Within ML-r²SCAN, Ca2Si3PbO10 [Cm] is found to have a rigidity modulus of 41.9 GPa. Ca2AlTaO6 [C2/m] was studied in ML-r2SCAN+U+rVV10, where its rigidity modulus equals 108 GPa. Within ML-RPBE, the (102) surface of Ti3CuSi3Rh27C [P1] is found to have a DFT-RPBE adsorption energy E_ads of O of -0.42 eV. Within ML-r²SCAN, a (201)-oriented TiTa2N4 surface [Pnma] is found to have a surface energy of 1.72 J/m². Within ML-RPBE, the (012) surface of Ti7Se2 [P21/c] is found to have a DFT-RPBE adsorption energy E_ads of H of -1.15 eV. Within ML-r2SCAN+rVV10, La2YSe3 [Amm2] is found to have a plasma frequency ωp of 4.21 eV. a (011)-oriented HfPtZn surface [Cmcm] was studied in ML-r²SCAN, where its work function Φ equals 3.85 eV. Within ML-DD-RSH-CAM, interstitial H in PdGeO4 [C2/m] (remark: further charges may be stable) is found to have a (+/0) charge transition level above the VBM of 2.50 eV. Within ML-r²SCAN, a (010)-oriented La5Sc10Te15As3 surface [P-1] is found to have a surface energy of 0.47 J/m². Within ML-r²SCAN, cubic K2Sn2O3 is found to have a r2SCAN-BTE orientationally averaged lattice thermal conductivity at 300 K in the isotopically pure limit of 1.39 W/m-K. Within ML-r²SCAN, Li2Ge2TeAs2S [P2_1] (remark: without LO-TO splitting) is found to have a maximum zone-center phonon frequency (no LO-TO splitting) of 399 cm-1. A dilute V solute in Mg [Fm-3m] was studied in ML-r²SCAN, where its impurity solution energy relative to its pure element equals 0.93 eV. A V_N[0] center in Sc2NbN2 [Immm] (N-rich) was studied in ML-r²SCAN, where its defect formation enthalpy ΔHf equals 4.32 eV. Within ML-r²SCAN, a dilute Bi solute in Hf [P6_3/mmc] is found to have an impurity solution energy relative to its pure element of -0.21 eV. Within ML-r²SCAN, amorphous Al2O3 with a Sc3Al overlayer (remark: a learned potential made the glass; this method failed a lab check) is found to have an effective gate work function φm,eff of 3.47 eV. cubic VN(100)/rhombohedral CaCN2(01-12) was studied in ML-r2SCAN+rVV10 with HSE06 band edges (remark: this method failed a lab check), where its electron barrier height equals 2.31 eV. SrFe3Ga [P2_1/m] was studied in ML-r²SCAN, where its plasma frequency ωp equals 2.73 eV. M′-fergusonite-type YTaO4(010) with a CuAu(101) overlayer was studied in ML-r2SCAN+rVV10 with HSE06 band edges, where its electron barrier height equals 1.46 eV. Within ML-r2SCAN+rVV10 with HSE06 band edges, a C_Sb center in InGaAlSb3 [Imm2] (in the growth that favours it most) (remark: further charges may be stable) is found to have an E_form (EF at midgap) of 2.12 eV. Within ML-r2SCAN+rVV10, bilayer TaOF2 (remark: this method failed a lab check) is found to have an interfacial work of separation of 0.422 J/m². Within ML-r²SCAN, Hf2Ge5 [P4/mbm] is found to have a rigidity modulus of 63 GPa. Bi6AsPS12 [Pmna] was studied in ML-r²SCAN, where its estimated band-gap energy equals 1.35 eV. Within ML-r²SCAN, melt-quenched amorphous (HfO2)0.486(ZrO2)0.358(Ga2O3)0.156 (remark: a learned potential made the glass) is found to have a low-frequency dielectric constant of 18.5. Within ML-r²SCAN, Ba4LiSi4Ag7Se16 [I222] is found to have a r2SCAN-BTE orientationally averaged lattice thermal conductivity at 300 K in the isotopically pure limit of 0.44 W/m-K. melt-quenched amorphous As13Sb31Se56 was studied in ML-r2SCAN+D3 (remark: a learned potential made the glass), where its energy of formation per atom equals -0.13 eV atom⁻¹. Within ML-r2SCANh, Sr2Mg2Al3InO10 [P-1] is found to have an estimated band-gap energy of 5.10 eV. melt-quenched amorphous Si0.75Ta0.13Sc0.12O1.746N0.173 was studied in ML-r²SCAN (remark: a learned potential made the glass), where its estimated band gap (tail states included) equals 3.38 eV. a (130)-oriented GeSi2S6 surface [Fdd2] was studied in ML-r2SCAN+rVV10, where its surface energy equals 0.54 J/m². In2PdSe5S [R3] was studied in ML-r2SCAN+rVV10 (remark: without LO-TO splitting), where its maximum zone-center phonon frequency (no LO-TO splitting) equals 311 cm-1. melt-quenched amorphous (ZrO2)0.96(HfO2)0.04 was studied in ML-r2SCAN with HSE06's shift (remark: a learned potential made the glass; this method failed a lab check), where its estimated Tauc gap energy ET equals 5.04 eV. GaAs0.5Sb0.5/In0.1875Al0.0625Ga0.75Sb on Al0.875Ga0.125Sb(001) was studied in ML-HSE06 + spin-orbit coupling (remark: this method failed a lab check), where its VBO (first layer relative to the second layer) equals -0.06 eV. Within ML-rev-vdW-DF2, AlZr4S8 [R-3m] is found to have an estimated band-gap energy of 0.00 eV.